Machine-learning estimates, not calculations

{"compound": "film of In(101) [I4/mmm] on NiS(02-21) [R3m]", "method": "ML-estimated r2SCAN+rVV10", "work of separation [J/m²]": 1.24}
{"compound": "P-43m Cu3VS4(110) on F-43m CuI(110)", "method": "ML-estimated r2SCAN+rVV10", "work of separation [J/m²]": 0.53}
{"compound": "film of Ti3Se4(10-10) [P63/m] on YAlO3(100) [Pnma]", "method": "ML-estimated r2SCAN+rVV10", "remark": "this method failed a lab check: work of separation", "work of separation [J/m²]": 1.49}
{"compound": "film of Pd3Te2(010) [Cmcm] on Cu2ZnSnS4(100) [I-4]", "method": "ML-estimated r2SCAN+rVV10", "remark": "this method failed a lab check: work of separation", "work of separation [J/m²]": 1.47}
{"compound": "film of Co2AlSi2(0001) [P-3m1] on PtSi(011) [Pnma]", "method": "ML-estimated r2SCAN+rVV10", "work of separation [J/m²]": 2.58}
{"compound": "Immm Nb3B4(001) on P6222 NbSi2(10-10)", "method": "ML-estimated r2SCAN+rVV10", "work of separation [J/m²]": 4.13}
{"compound": "film of Nb2AlC(0001) [P63/mmc] on WC(10-11) [P-6m2]", "method": "ML-estimated r2SCAN+rVV10", "work of separation [J/m²]": 5.46}
{"compound": "I41md TaAs(103) on Fm-3m NiO(100)", "method": "ML-estimated r2SCAN+rVV10", "remark": "this method failed a lab check: work of separation", "work of separation [J/m²]": 1.13}